Properties predicted by machine learning for possibly hypothetical materials (not calculations):

Calculations on ML HfS2 in contact with Au(111) with ML-r2SCAN+rVV10 yield an unrelaxed interfacial cleavage energy of 0.53 J/m2.
Calculations on ML MoSSe (Se side down) in contact with NiTe2 with ML-r2SCAN+rVV10 yield an unrelaxed interfacial cleavage energy of 0.30 J/m2.
Calculations on ML ZrS2 in contact with ZrSiTe with ML-r2SCAN+rVV10 yield an unrelaxed interfacial cleavage energy of 0.26 J/m2.
With ML-r2SCAN+rVV10, we obtain for monolayer GeS on Ni(100) an unrelaxed interfacial cleavage energy of 3.51 J/m2.
With ML-r2SCAN+rVV10, we obtain for ML SnO in contact with Ca2N an unrelaxed interfacial cleavage energy of 1.30 J/m2.
Calculations on ML ZrSe2 in contact with AuIn2(111) with ML-r2SCAN+rVV10 yield an unrelaxed interfacial cleavage energy of 0.57 J/m2.
Calculations on monolayer InSe on MoSi2(110) with ML-r2SCAN+rVV10 yield an unrelaxed interfacial cleavage energy of 0.79 J/m2.
With ML-r2SCAN+rVV10, we obtain for ML GaS in contact with Hf(10-10) an unrelaxed interfacial cleavage energy of 6.13 J/m2.
With ML-r2SCAN+rVV10, we obtain for monolayer TiS3 on Rh(111) an unrelaxed interfacial cleavage energy of 2.44 J/m2.
Calculations on ML ZrS2 in contact with Cr(110) with ML-r2SCAN+rVV10 yield an unrelaxed interfacial cleavage energy of 2.90 J/m2.
Calculations on monolayer GaTe on IrTe2 with ML-r2SCAN+rVV10 yield an unrelaxed interfacial cleavage energy of 0.27 J/m2.
Calculations on monolayer Bi2Se3 on Pb(110) with ML-r2SCAN+rVV10 yield an unrelaxed interfacial cleavage energy of 0.47 J/m2.
With ML-r2SCAN+rVV10, we obtain for monolayer PtSe2 on Au(110) an unrelaxed interfacial cleavage energy of 0.95 J/m2.
Calculations on monolayer BiOI on IrO2(110) with ML-r2SCAN+rVV10 yield an unrelaxed interfacial cleavage energy of 0.72 J/m2.
With ML-r2SCAN+rVV10, we obtain for ML InSe in contact with Cr(110) an unrelaxed interfacial cleavage energy of 4.02 J/m2.
With ML-r2SCAN+rVV10, we obtain for ML WS2 in contact with Nb(110) an unrelaxed interfacial cleavage energy of 1.78 J/m2.
With ML-r2SCAN+rVV10, we obtain for monolayer SnO on VTe2 an unrelaxed interfacial cleavage energy of 0.23 J/m2.
Calculations on ML MoSe2 in contact with NbS2 with ML-r2SCAN+rVV10 yield an unrelaxed interfacial cleavage energy of 0.36 J/m2.
Calculations on ML WS2 in contact with Ta(110) with ML-r2SCAN+rVV10 yield an unrelaxed interfacial cleavage energy of 1.81 J/m2.
Calculations on ML PdSe2 in contact with Os(0001) with ML-r2SCAN+rVV10 yield an unrelaxed interfacial cleavage energy of 3.63 J/m2.
Calculations on monolayer PtS2 on CoSi2(110) with ML-r2SCAN+rVV10 yield an unrelaxed interfacial cleavage energy of 1.09 J/m2.
With ML-r2SCAN+rVV10, we obtain for ML SnS in contact with Td-MoTe2 an unrelaxed interfacial cleavage energy of 0.33 J/m2.
With ML-r2SCAN+rVV10, we obtain for ML MoSSe (Se side down) in contact with TiTe2 an unrelaxed interfacial cleavage energy of 0.28 J/m2.
With ML-r2SCAN+rVV10, we obtain for monolayer TiS3 on CuZn(110) an unrelaxed interfacial cleavage energy of 0.67 J/m2.
Calculations on ML HfSe2 in contact with Zr(10-10) with ML-r2SCAN+rVV10 yield an unrelaxed interfacial cleavage energy of 2.16 J/m2.
Calculations on ML WS2 in contact with graphite with ML-r2SCAN+rVV10 yield an unrelaxed interfacial cleavage energy of 0.34 J/m2.
Calculations on ML SnS in contact with NiSi2(110) with ML-r2SCAN+rVV10 yield an unrelaxed interfacial cleavage energy of 0.62 J/m2.
Calculations on monolayer ZrS2 on Sn(101) with ML-r2SCAN+rVV10 yield an unrelaxed interfacial cleavage energy of 0.47 J/m2.
Calculations on monolayer PtSe2 on PdTe2 with ML-r2SCAN+rVV10 yield an unrelaxed interfacial cleavage energy of 0.31 J/m2.
With ML-r2SCAN+rVV10, we obtain for ML ZrNCl in contact with In(001) an unrelaxed interfacial cleavage energy of 0.29 J/m2.
With ML-r2SCAN+rVV10, we obtain for ML HfS2 in contact with Sb(0001) an unrelaxed interfacial cleavage energy of 0.25 J/m2.
Calculations on ML WS2 in contact with Sc(10-10) with ML-r2SCAN+rVV10 yield an unrelaxed interfacial cleavage energy of 2.11 J/m2.